Neural-network predictions for known or invented materials.

## 4H-SiC (000-1) covered by PtSn2
ML-r2SCAN with HSE06 band edges results
remark: this method failed a lab check
Schottky barrier Φ_n: 1.32 eV

## Y3TaO7 (110) [C222_1] covered by Hf (0001) [P6_3/mmc], lattice match 2
ML-r2SCAN+rVV10 with HSE06 band edges results
remark: this method failed a lab check
Schottky barrier Φ_n: 0.54 eV

## a-Se0.54Sb0.34S0.12
ML-r2SCAN+rVV10 results
remark: a learned potential made the glass
modulus of elasticity: 19.9 GPa

## Hf2Ag(131) (space group Cmcm)
ML-r2SCAN+rVV10 results
workfunction: 4.15 eV

## Fm-3m SrO(100) on Pn-3m Cu2O(110)
ML-r2SCAN+rVV10 with HSE06 band edges results
barrier height for holes going from the film to the substrate: -1.50 eV

## α-Ga2O3 (0001) covered by LaZn5
ML-r2SCAN with HSE06 band edges results
remark: this method failed a lab check
Schottky barrier Φ_n: 0.28 eV

## Ba24Zr5ReO36 (space group P-3)
ML-r2SCAN results
bulk modulus B: 82 GPa

## SrBiMgSbO6 (space group R3)
ML-r2SCAN+rVV10 results
hole eff. mass: 3.5 mₑ

## TaN (100) [Fm-3m]/Si2N2O (100) [Cmc2_1]
ML-r2SCAN+rVV10 results
remark: this method failed a lab check
separation work: 2.79 J/m2

## PtCoO2 (01-12) [R-3m]/RuAl (110) [Pm-3m], lattice match 3
ML-r2SCAN+rVV10 results
remark: this method failed a lab check
separation work: 3.12 J/m2

## monolayer h-BN on ZrSiS
ML-r2SCAN+rVV10 with HSE06 band edges results
remark: this method failed a lab check
Schottky barrier Φ_n: 3.70 eV

## In10Cu3Ag3Pt2Au2 (space group R-3m)
ML-r2SCAN results
shear elastic modulus: 23.9 GPa

## N2O5 (space group C2/m)
ML-HSE06 results
heat of formation: -0.15 eV per atom

## Na3Sr6Ce4Pu4PaN18 (space group P-1)
ML-r2SCANh results
ε(0): 31.0

## RuAsP (space group Pmn21), Si on P's site
ML-r2SCAN with HSE06 band edges results
remark: further charges may be stable
(0/-) thermodynamic transition level above the valence band edge: 0.06 eV

## Eu3Ni3P2H9SO21 (space group Fdd2)
ML-r2SCAN+U results
hole eff. mass: 18.1 mₑ

## TiO2 (100) [P4_2/mnm] covered by ScGe (010) [Cmcm]
ML-r2SCAN+rVV10 with HSE06 band edges results
remark: this method failed a lab check
Schottky barrier Φ_n: 0.48 eV

## Y9Ge2Sb4As3Se12 (space group R3m)
ML-r2SCAN+rVV10 results
shear elastic modulus: 31.5 GPa

## CaAl2Ge2 (space group P-3m1), neutral vacancy on the Ca sublattice (VCa), Ca-rich
ML-r2SCAN results
defect formation energy: 2.90 eV

## AlGaN2 (0001) covered by MoRh3
ML-r2SCAN with HSE06 band edges results
remark: this method failed a lab check
Schottky barrier Φ_n: 2.43 eV

## Mg2HgTe3 (space group Cmc21), Te on Mg's site, in the growth that favours it most
ML-r2SCAN+rVV10 with HSE06 band edges results
remark: further charges may be stable
formation energy with the Fermi level at midgap: 1.47 eV

## LuYCr2O8 (space group F222)
ML-r2SCAN+U results
remark: without LO-TO splitting
maximum zone-center phonon frequency (no LO-TO splitting): 893 cm-1

## Mn2CoSnN (space group P4/mmm)
ML-r2SCAN results
plasma frequency ω_p: 3.28 eV

## Hf4GaC2(0001) (space group P6_3/mmc)
ML-r2SCAN results
workfunction: 4.67 eV

## In2Se3 (indium(III) selenide) (space group Cc), Mg substitutional on In (MgIn)
ML-HSE06 results
remark: further charges may be stable
(0/-) thermodynamic transition level above the valence band edge: 0.23 eV

## AcNiGa6 (space group P4/mmm)
ML-r2SCAN results
shear elastic modulus: 45.5 GPa

## Mn3Ag6Pt8Au4 (space group Imm2)
ML-HSE06 results
predicted band gap E_g: 0.00 eV

## LiLu2O2(LaO3) (space group Pbam)
ML-HSE06 results
remark: without LO-TO splitting
maximum zone-center phonon frequency (no LO-TO splitting): 711 cm-1

## Na2CdGeS4 (space group Pna2_1)
ML-r2SCAN results
clamped-ion permittivity ε_∞ computed with the r2SCAN functional: 4.15

## CdS (110) [F-43m] covered by Cu3Au (110) [Pm-3m]
ML-r2SCAN+rVV10 with HSE06 band edges results
remark: this method failed a lab check
Schottky barrier Φ_n: 0.28 eV

## Na2GaSiAgO5 (space group Cm)
ML-HSE06 results
optical permittivity ε_opt: 2.84

## Sr2IrPdN(101) (space group Cc)
ML-r2SCAN results
workfunction: 2.67 eV